Estimates, from a fitted model

ML-estimated specific electrical resistance [μΩ cm]:
CdCo: 35.6
ScGe2Co2: 28.5
YbMoC2: 105
EuNi2In2: 36.4
Os0.92Ru0.08O2 (P42/mnm, No. 136): 27.5
Ga0.6975Al0.2325B2: 13.0
Pr2CdSb2: 116
GdIrSe: 198